Output of a DFT surrogate for real and hypothetical materials (not first-principles results):

ML-r²SCAN+rVV10 and r²SCAN gives Lu4Sr6Ba5P20 (space group P3m1) a largest longitudinal e of 0.2 C/m².

ML-r²SCAN+rVV10 and r²SCAN gives ordered KGaTe1.5S0.5 (space group C2) a largest longitudinal e of 0.2 C/m².